Machine-learning estimates, not calculations

Ba (110)/diamond-structured C (110) interface / ML-r2SCAN+rVV10 (remark: this method failed its lab check) / work of separation 2.5 J m⁻²